Properties predicted by machine learning for materials that may not exist.

ML-HSE06 + SOC predicts that the In0.3125Ga0.6875As0.75Sb0.25/InP0.375As0.625 heterojunction, pseudomorphic on GaAs(001) (remark: this method failed a lab check) has an electron barrier from the first layer into the second of -0.23 eV.

ML-HSE06 + SOC predicts that the GaSb0.75As0.25/Al0.5In0.5As heterojunction, pseudomorphic on InAs(001) (remark: this method failed a lab check) has an electron barrier from the first layer into the second of -0.01 eV.

ML-HSE06 + SOC predicts that the Ga0.5625Al0.4375N/Al0.875In0.125N heterojunction, pseudomorphic on Al0.0625Ga0.9375N(0001) (remark: this method failed a lab check) has an electron barrier from the first layer into the second of 0.11 eV.

ML-HSE06 + SOC predicts that In0.625Al0.375As/Al0.875Ga0.125As0.4375Sb0.5625 on InAs(001) (remark: this method failed a lab check) has an electron barrier from the first layer into the second of 0.66 eV.

ML-HSE06 + SOC gives Cd0.9375Mg0.0625Se0.5625Te0.4375/Hg0.5Cd0.5Se0.625Te0.375 on GaSb(110) (remark: this method failed a lab check) an electron barrier from the first layer into the second of -0.64 eV.

ML-HSE06 + SOC gives the ZnTe/Hg0.6875Mg0.3125Se0.8125Te0.1875 heterojunction, pseudomorphic on Zn0.375Cd0.625Se(001) (remark: this method failed a lab check) an electron barrier from the first layer into the second of -1.58 eV.

ML-HSE06 + SOC predicts that the Ga0.6875In0.3125As/Al0.75In0.25P heterojunction, pseudomorphic on GaAs(001) (remark: this method failed a lab check) has an electron barrier from the first layer into the second of 0.23 eV.

ML-HSE06 + SOC predicts that the Ge0.90625Si0.09375/ZnTe0.375S0.625 heterojunction, pseudomorphic on GaAs(110) (remark: this method failed a lab check) has an electron barrier from the first layer into the second of 0.16 eV.